Estimated by a model fitted to DFT

* P63/mmc Mg(10-10) on Pm-3m YbIn(111): ML-r²SCAN+rVV10 W_sep 1.7 J m-2
* cubic YIr₂(111)/rhombohedral PtTe(0001): ML-r²SCAN+rVV10 W_sep 2.19 J m-2
* Pm-3m NiAl(110) on Fm-3m Co2MnSi(111): ML-r²SCAN+rVV10 W_sep 3.47 J m-2
* orthorhombic lanthanum yttrium oxide (110)/tetragonal copper indium diselenide (103): ML-r²SCAN+rVV10 W_sep 1.06 J m-2
* Fm-3m LaS(100) on I4/mcm CuAl2(110): ML-r²SCAN+rVV10 W_sep 1.62 J m-2
* cubic trivanadium silicide (110)/B2 PrMg(111): ML-r²SCAN+rVV10 W_sep 3.02 J m-2
* trigonal lanthanum oxysulfide (0001)/rock-salt potassium iodide (100): ML-r²SCAN+rVV10 W_sep 0.32 J m-2
* hexagonal NbAu₂(112̄0)/tetragonal Ir₃Si(110): ML-r²SCAN+rVV10 W_sep 4.91 J m-2
* cubic gallium phosphide (110)/cubic cadmium telluride (110): ML-r²SCAN+rVV10 W_sep 0.59 J m-2
* B2 HoMg(110)/orthorhombic Sr₃P₄(010): ML-r²SCAN+rVV10 (remark: this method failed a lab check: work of separation) W_sep 1.5 J m-2
* hexagonal tungsten carbide (101̄0)/cubic carbon(110): ML-r²SCAN+rVV10 (remark: this method failed a lab check: work of separation) W_sep 3.69 J m-2
* Fm-3m HfB12(110) on R-3m RbYS2(10-14): ML-r²SCAN+rVV10 (remark: this method failed a lab check: work of separation) W_sep 1.21 J m-2
* Pm-3m ThRh3(100) on F-43m TmNiSb(100): ML-r²SCAN+rVV10 (remark: this method failed a lab check: work of separation) W_sep 3.55 J m-2
* fcc copper(111)/rhombohedral yttrium oxyfluoride (011̄2): ML-r²SCAN+rVV10 (remark: this method failed a lab check: work of separation) W_sep 0.82 J m-2
* rhombohedral Ba₂NF(101̄4)/β-PbF₂(110): ML-r²SCAN+rVV10 W_sep 1.02 J m-2
* Ccce AuSn4(010) on P42/mnm MgSb2O6(001): ML-r²SCAN+rVV10 (remark: this method failed a lab check: work of separation) W_sep 1.95 J m-2